# Predictions of a model fitted to DFT

YPtSn3 (Cmmm, #65)
functional: ML-r²SCAN
bulk resistivity at room temperature: 37.2 μΩ-cm

Hf5Nb5N6 (C2/m, #12)
functional: ML-r²SCAN
K0: 242 GPa